Please note that all values here are machine-learned estimates of the indicated method's results, not actual calculations or measurements. Some random noise has been added.

Q: What is the ML-r2SCAN segregation energy (dopant energy at the best interface site minus that inside the semiconductor) for a single C atom replacing Ge where amorphous La0.6Al0.4O1.5 meets Ge(001) (remark: an idealized interface; a learned potential made the glass)? A: -1.4 eV.
Estimated interface segregation energy for an extra Au atom between lattice sites at the plane of contact between CaPb3 and Si(001) (remark: an idealized interface) (ML-r2SCAN): -3.4 eV.
According to ML-r2SCAN, the bulk-to-interface transfer energy (dopant energy at the best interface site minus that in the semiconductor) for the Hf interstitial where RhSn meets Si(111) (remark: an idealized interface) equals -3.31 eV.
What does ML-r2SCAN give for the dopant segregation energy of the H_i defect at the TiSi (FeB type)/Ge(111) interface (remark: an idealized interface)? -1.3 eV.
With exchange and correlation described by ML-r2SCAN, the segregation energy (energy change on moving the dopant from inside the semiconductor to its most stable interface site) for a single Al interstitial at the boundary between Si(001) and a film of V3B2 (remark: an idealized interface) is -2.22 eV.
Estimated segregation energy (negative when the best interface site is more stable than a site inside the semiconductor) for B at a site normally held by Si at the RhBi/Si(001) interface (remark: an idealized interface) (ML-r2SCAN): about -0.7 eV.
Question: For Be on a host lattice site at the interface of Er (hcp) on SiGe(001) (remark: an idealized interface), what is the bulk-to-interface transfer energy (dopant energy at the best interface site minus that in the semiconductor) in ML-r2SCAN? Answer: about -1.0 eV.
In the case of an interstitial Sc atom in the interfacial region of Sn/Si(110) (remark: an idealized interface), the segregation energy (best interface site versus semiconductor bulk, negative values favour pile-up) from ML-r2SCAN is -1.3 eV.
For a system consisting of the S interstitial at the Hf5Ge3/Si(111) interface (remark: an idealized interface), the ML-r2SCAN segregation energy (minimum dopant energy over interface sites minus its energy within the semiconductor) is about -3.2 eV.
The ML-r2SCAN result for the interfacial dopant segregation energy of a substitutional N atom where ZrGe meets Ge(111) (remark: an idealized interface) is about -3.82 eV.
Estimated segregation energy (energy change on moving the dopant from inside the semiconductor to its most stable interface site) for Sb at a site normally held by Si at the boundary between Si(111) and a film of Li (remark: an idealized interface) (ML-r2SCAN): -2.14 eV.
Note on Sn substituting for Si at the boundary between Si(110) and a film of Sc3RuC4 (relaxed from COD 4302610) (remark: an idealized interface): dopant segregation energy (positive if the dopant prefers the semiconductor interior to every interface site) with ML-r2SCAN is -0.6 eV.
ML-r2SCAN segregation energy (energy change on moving the dopant from inside the semiconductor to its most stable interface site) for the TiGa3/Si(001) heterointerface hosting interstitial N (remark: an idealized interface): -1.77 eV.
